Surrogate-model predictions

ML-r2SCAN+rVV10 run on Im3̄m Na (110) covered by P2₁2₁2 Pd₇Se₄ (110) finished: work of separation = 1.74 J/m²
ML-r2SCAN+rVV10 run on Immm CsS (101) covered by P6₃/mmc WSe₂ (0001) finished: work of separation = 0.24 J/m²
ML-r2SCAN+rVV10 run on Pm3̄m YZn (110) covered by I4₁/amd Sn (110) finished: work of separation = 2.07 J/m²
ML-r2SCAN+rVV10 run on Fm3̄m Pt (110) covered by Pm3̄m CuAu₃ (110) finished: work of separation = 4.12 J/m²
ML-r2SCAN+rVV10 run on P3̄m1 MgI₂ (011̄1) covered by Immm Sr₂PdO₃ (001) finished: work of separation = 0.56 J/m²
ML-r2SCAN+rVV10 run on Im3̄m Ta (110) covered by Cmce CoGe₂ (111) finished: work of separation = 3.87 J/m²
ML-r2SCAN+rVV10 run on Fm3̄m YPo (100) covered by P4₂/mnm TaO₂ (110) finished: work of separation = 1.07 J/m²
ML-r2SCAN+rVV10 run on P2₁/m Bi₂In₄S₉ (001) covered by Fm3̄m K₂SiF₆ (110) finished: work of separation = 0.3 J/m²
ML-r2SCAN+rVV10 run on I4/mcm V5Si3(100) on P63/mmc Tc(10-10) finished: work of separation = 5.19 J/m²
ML-r2SCAN+rVV10 run on P63/mmc Zr(0001) on R-3m CuCrO2(11-20) (remark: this method failed a lab check: work of separation) finished: work of separation = 3.31 J/m²
ML-r2SCAN+rVV10 run on Pm-3m Cu3Au(110) on Pm-3m HoTl(110) finished: work of separation = 2.88 J/m²
ML-r2SCAN+rVV10 run on Fm3̄m Au (100) covered by Pm3̄m BaMoO₃ (111) finished: work of separation = 2.75 J/m²
ML-r2SCAN+rVV10 run on P2/c InNbO₄ (010) covered by Im3̄m Nb (111) (remark: this method failed a lab check: work of separation) finished: work of separation = 2.7 J/m²
ML-r2SCAN+rVV10 run on Pnnm PtGe2(110) on P6/mmm TaB2(10-11) finished: work of separation = 2.15 J/m²
ML-r2SCAN+rVV10 run on P6/mmm YbSi₂ (101̄1) covered by Pnma Ni₂Si (100) finished: work of separation = 3.01 J/m²
ML-r2SCAN+rVV10 run on Pnma Sr₂Ge (010) covered by P6/mmm YCo₅ (112̄1) (remark: this method failed a lab check: work of separation) finished: work of separation = 2.28 J/m²